Machine-learning estimates:

When I4/mmm In(001) on Fm-3m Ir2P(110) is calculated with ML-r2SCAN+rVV10 (remark: this method failed a lab check), the separation work is 2.5 J/m^2.

When NbRu(101) on a MgTe(10-10) substrate, lattice match 2 is calculated with ML-r2SCAN+rVV10 (remark: this method failed a lab check), the separation work is 1.6 J/m^2.

We ran ML-r2SCAN+rVV10 on Ta(110) on a Li3N(10-10) substrate (remark: this method failed a lab check) and found that its separation work is 1.8 J/m^2.

When B13C2(01-12) on a LaSn3(100) substrate is calculated with ML-r2SCAN+rVV10 (remark: this method failed a lab check), the separation work is 2.7 J/m^2.

When TiSi2(010) (Fddd) on a rhombohedral Al2O3(01-12) substrate, lattice match 2 is calculated with ML-r2SCAN+rVV10 (remark: this method failed a lab check), the separation work is 1.2 J/m^2.

When TaRu(101) on a PrB6(111) substrate is calculated with ML-r2SCAN+rVV10 (remark: this method failed a lab check), the separation work is 3.3 J/m^2.

We ran ML-r2SCAN+rVV10 on Hf3Al3C5(0001) on a Sr2Ru3O10(110) substrate (remark: this method failed a lab check) and found that its separation work is 5.2 J/m^2.

When TaSi2(10-11) on a ZnGa2O4(100) substrate is calculated with ML-r2SCAN+rVV10 (remark: this method failed a lab check), the separation work is 2.4 J/m^2.

When BaMg2Bi2(10-11) on an AgInSe2(110) substrate is calculated with ML-r2SCAN+rVV10 (remark: this method failed a lab check), the separation work is 0.6 J/m^2.

We ran ML-r2SCAN+rVV10 on V2AlC(0001) on a CaCN2(01-12) substrate, lattice match 2 (remark: this method failed a lab check) and found that its separation work is 1.4 J/m^2.

When R-3m LiPb(11-20) on P-3c1 Mg4Nb2O9(0001) is calculated with ML-r2SCAN+rVV10 (remark: this method failed a lab check), the separation work is 1.0 J/m^2.

When BaZrN2(001) on a Ba3V2O8(0001) substrate is calculated with ML-r2SCAN+rVV10 (remark: this method failed a lab check), the separation work is 0.7 J/m^2.

When CoSi(111) on a HoMg(110) substrate is calculated with ML-r2SCAN+rVV10 (remark: this method failed a lab check), the separation work is 3.6 J/m^2.

We ran ML-r2SCAN+rVV10 on RuO2(100) on an InTaO4(010) substrate (remark: this method failed a lab check) and found that its separation work is 1.0 J/m^2.

We ran ML-r2SCAN+rVV10 on Pm-3n W(110) on I4/mmm TiAl3(001) (remark: this method failed a lab check) and found that its separation work is 4.9 J/m^2.

We ran ML-r2SCAN+rVV10 on AlB2-type YSi2(10-10) on a Cr3C2(001) substrate (remark: this method failed a lab check) and found that its separation work is 3.7 J/m^2.

When Cu3Sn(021) on a CoSi2(111) substrate is calculated with ML-r2SCAN+rVV10 (remark: this method failed a lab check), the separation work is 2.2 J/m^2.

When ZnF2(101) on a NaCl(100) substrate is calculated with ML-r2SCAN+rVV10 (remark: this method failed a lab check), the separation work is 0.5 J/m^2.

We ran ML-r2SCAN+rVV10 on LaAsTe(001) on an InGaN2(100) [wurtzite (11-20)] substrate (remark: this method failed a lab check) and found that its separation work is 1.4 J/m^2.

We ran ML-r2SCAN+rVV10 on monoclinic MoO2(100) on a Li2O(111) substrate (remark: this method failed a lab check) and found that its separation work is 0.8 J/m^2.

We ran ML-r2SCAN+rVV10 on Fd-3m CoCr2O4(100) on P21/c Ba2Bi2O5(100) (remark: this method failed a lab check) and found that its separation work is 1.6 J/m^2.

We ran ML-r2SCAN+rVV10 on PrMg2(111) on a TiSi(001) substrate (remark: this method failed a lab check) and found that its separation work is 2.3 J/m^2.

We ran ML-r2SCAN+rVV10 on LaPt2(111) on an AuSn(10-10) substrate (remark: this method failed a lab check) and found that its separation work is 2.5 J/m^2.

When CaPdF6(01-12) on a Ta2O5(100) substrate is calculated with ML-r2SCAN+rVV10 (remark: this method failed a lab check), the separation work is 0.9 J/m^2.

When SrNb4O6(001) on a TbZn(100) substrate, lattice match 3 is calculated with ML-r2SCAN+rVV10 (remark: this method failed a lab check), the separation work is 2.3 J/m^2.

When Hf(0001) on a Fe3Si(100) substrate is calculated with ML-r2SCAN+rVV10 (remark: this method failed a lab check), the separation work is 4.8 J/m^2.

When P21/m ZrSe3(001) on Fd-3m Si(100) is calculated with ML-r2SCAN+rVV10 (remark: this method failed a lab check), the separation work is 1.0 J/m^2.

We ran ML-r2SCAN+rVV10 on P63mc MgTe(11-20) on Fm-3m BaO(100) (remark: this method failed a lab check) and found that its separation work is 0.7 J/m^2.

When MoP(0001) on a SiGe(110) substrate is calculated with ML-r2SCAN+rVV10 (remark: this method failed a lab check), the separation work is 3.9 J/m^2.

We ran ML-r2SCAN+rVV10 on Sb2S3(100) on a Ca3AsN(100) substrate (remark: this method failed a lab check) and found that its separation work is 1.1 J/m^2.

We ran ML-r2SCAN+rVV10 on P63/mmc Mg(0001) on P63mc CdS(10-10) (remark: this method failed a lab check) and found that its separation work is 0.8 J/m^2.

We ran ML-r2SCAN+rVV10 on AlN(0001)B on a ZrSe3(001) substrate (remark: this method failed a lab check) and found that its separation work is 0.7 J/m^2.